Machine-learning estimates, not calculations

At the estimated HSE06 level, Se occupying one As site paired with W occupying one Ga site at nearest-neighbour distance in cubic GaAs shows a binding energy for Se_As(+1) + W_Ga(+1) → Se_As–W_Ga(+2) of -0.07 eV.
According to ML-HSE06, the 1NN complex of a single S atom replacing O with Hf at a site normally held by Al in α-Al2O3 has a fixed-charge binding energy for Hf_Al(-2) + S_O(0) → Hf_Al–S_O(-2) of 0.8 eV.
According to estimated HSE06, a nitrogen vacancy next to an extra, interstitial lithium atom in β-Si3N4 has a binding energy (attraction positive) for v_N(+1) + Li_i(+1) → v_N–Li_i(+2) of -0.18 eV.
According to ML-predicted HSE06, In on the C site paired with an extra, interstitial O atom in 4H-SiC (P63mc) has a charge-neutral pair binding energy of 0.89 eV.
According to ML-predicted HSE06, the As_La substitutional defect paired with the As-on-La substitution at nearest-neighbour distance in hexagonal La2O3 has a complex binding energy, As_La(-4) + As_La(-4) → As_La–As_La(-8) of -0.99 eV.
According to ML-predicted HSE06, a complex of barium replacing a zirconium atom and substitutional chlorine on the oxygen sublattice in monoclinic ZrO2 has a stabilization energy of the pair in Ba_Zr(-2) + Cl_O(+1) → Ba_Zr–Cl_O(-1) of 1.1 eV.
According to ML-predicted HSE06, Al on W's site next to a vacancy of W in tungstenite (WS2) (P63/mmc) has a complex binding energy with E_F at the valence band's top of 1.03 eV.
At the ML-estimated HSE06 level, Sb substituting for La in the first coordination shell of B at a site normally held by Al in rhombohedral LaAlO3 shows a reaction energy gain for B_Al(0) + Sb_La(-2) → B_Al–Sb_La(-2) of 0.35 eV.
According to ML-estimated HSE06, a nearest-neighbor pair of interstitial O and Ca at a Si site in α-quartz SiO2 has a stabilization energy of the pair in Ca_Si(+1) + O_i(0) → Ca_Si–O_i(+1) of 2.71 eV.
At the estimated HSE06 level, Ag on Si's site next to As on Si's site in zinc-blende SiGe (F-43m) (an ordered alloy) shows an energy gain upon Ag_Si(-2) + As_Si(+1) → Ag_Si–As_Si(-1) of 0.61 eV.
At the ML-HSE06 level, substitutional P on the O sublattice next to P at a Sn site in rutile SnO2 (P42/mnm) shows a binding energy (positive if they attract) (between neutral defects) of 2.09 eV.
At the ML-HSE06 level, the nearest-neighbour configuration of the Al_Si substitutional defect and a single W atom replacing Si in zircon, ZrSiO4 shows an equilibrium binding energy at the valence band's top of -0.08 eV.
At the ML-predicted DFT-HSE06 level, a Ga antisite on the N site adjacent to the vanadium interstitial in wurtzite GaN shows an E_bind for Ga(N) (q = +2) + vanadium(i) (q = +3) ⇌ (Ga(N)-vanadium(i)) (q = +5) (positive means attraction) of -1.02 eV.
According to ML-predicted HSE06, I on the O site beside Cu in place of one Zn atom in wurtzite ZnO has an energy released by the reaction Cu_Zn(0) + I_O(+1) → Cu_Zn–I_O(+1) of 0.5 eV.
According to ML-predicted HSE06, a complex of germanium replacing a hafnium atom and a cobalt atom at an interstitial site in HfZrO4 (Pc) (an ordered alloy) has a neutral-state association energy of 0.75 eV.
At the surrogate HSE06 level, a nearest-neighbor pair of interstitial Cr and P substituting for B in BN (F-43m) shows an energy released by the reaction P_B(0) + Cr_i(+1) → P_B–Cr_i(+1) of 2.25 eV.
At the estimated HSE06 level, a complex of a single Li interstitial and As at a site normally held by O at nearest-neighbour separation in sinoite (Si2N2O) shows a Fermi-level-dependent binding energy at the valence band's top of -0.76 eV.
At the surrogate HSE06 level, the nearest-neighbour pair of the Mg-on-Ge substitution and one P atom in place of a host Ge atom in alpha-quartz GeO2 (P3121) shows a E_B (neutral) of 4.48 eV.
At the ML-predicted HSE06 level, As on Cu's site next to La on Cu's site in cuprite Cu2O shows an energy lowering upon pairing, As_Cu(0) + La_Cu(0) → As_Cu–La_Cu(0) of 0.63 eV.
At the ML-predicted HSE06 level, a complex of Li in place of one Hf atom and S replacing an O atom in monoclinic HfO2 (P21/c) shows a complex binding energy for total charge +1 of 4.89 eV.
According to estimated HSE06 hybrid DFT, a complex of a Ga-for-In substitution and a vanadium interstitial in bixbyite indium sesquioxide has a binding energy of the complex (neutral defects, positive if bound) of 0.49 eV.
According to ML-estimated HSE06, As on the C sublattice and an interstitial N atom side by side in C (Fd-3m) has a binding energy of the complex formed via As_C(+1) + N_i(+1) → As_C–N_i(+2) of -0.88 eV.
At the ML-HSE06 level, the 1NN complex of substitutional Ta on the Zn site with interstitial Li in ZnTe (F-43m) shows a binding energy (positive if they attract) (Fermi level at the conduction band's bottom) of 0.58 eV.
At the ML-HSE06 level, a nearest-neighbor pair of an Y_Ga substitution and an Al_Ga substitution in β-Ga2O3 shows a binding energy (positive if they attract) (Al_Ga(0) + Y_Ga(0) → Al_Ga–Y_Ga(0)) of 0.04 eV.